Surrogate-model predictions

[surrogate HSE06] diamond cubic silicon, complex of substitutional molybdenum and substitutional silver (Mo_{Si}–Ag_{Si}) (remark: shallow levels aren't counted): charge-state transition level (0/+) referenced to the VBM = 0.35 eV
[ML-predicted HSE06] θ-aluminum oxide (space group C2/m), complex of an interstitial nitrogen atom and an interstitial chlorine atom (N_{i}–Cl_{i}): binding energy (energy released on pairing) for Cl_{i}^{×} + N_{i}^{×} ⇌ (Cl_{i}–N_{i})^{×} = 1.32 eV
[ML-HSE06] HfZrO4 (space group Pc), Al on Zr's site next to Li on Hf's site, an ordered alloy (remark: shallow levels aren't counted): charge-state transition level (-/0) referenced to the VBM = 1.35 eV
[ML-predicted HSE06] bixbyite indium(III) oxide, complex of an interstitial manganese atom and a carbon substitutional on oxygen (Mn_{i}–C_{O}) (remark: shallow levels aren't counted): charge-state transition level (+/2+) referenced to the VBM = 2.36 eV
[surrogate HSE06] 2H-tungsten disulphide (space group P6_3/mmc), complex of an interstitial nickel atom and an interstitial potassium atom (Ni_{i}–K_{i}): binding energy (energy released on pairing) for p-type limit, EF = Ev = -0.46 eV
[ML-predicted HSE06] 4H-silicon carbide, complex of an interstitial nickel atom and an interstitial sodium atom (Ni_{i}–Na_{i}): binding energy (energy released on pairing) for p-type limit, EF = Ev = -0.41 eV
[ML-estimated HSE06] wurtzite gallium(III) nitride (space group P6_3mc), complex of an interstitial copper atom and a manganese substitutional on gallium (Cu_{i}–Mn_{Ga}) (remark: shallow levels aren't counted): charge-state transition level (2+/3+) referenced to the VBM = 0.06 eV
[ML-predicted HSE06] bixbyite scandia, complex of an interstitial fluorine atom and an interstitial cobalt atom (F_{i}–Co_{i}): binding energy (energy released on pairing) for Co_{i}′ + F_{i}′ ⇌ (Co_{i}–F_{i})′′ = 0.12 eV
[ML-estimated HSE06] monoclinic hafnia (space group P2_1/c), complex of a vacancy on the hafnium sublattice and a barium substitutional on hafnium (V_{Hf}–Ba_{Hf}): binding energy (energy released on pairing) for Ba_{Hf}′′ + V_{Hf}^{×} ⇌ (Ba_{Hf}–V_{Hf})′′ = 2.23 eV
[estimated HSE06] beta-gallium(III) oxide (space group C2/m), complex of a beryllium substitutional on gallium and a boron substitutional on gallium (Be_{Ga}–B_{Ga}) (remark: shallow levels aren't counted): charge-state transition level (-/0) referenced to the VBM = 1.37 eV
[ML-predicted r2SCAN] GeO2 (space group P3121), Fe migration by the interstitial mechanism, α-quartz, charge +1: migration barrier = 0.21 eV
[ML-HSE06] w-aluminum nitride, complex of a tellurium substitutional on nitrogen and an indium substitutional on aluminum (Te_{N}–In_{Al}) (remark: shallow levels aren't counted): charge-state transition level (0/+) referenced to the VBM = 5 eV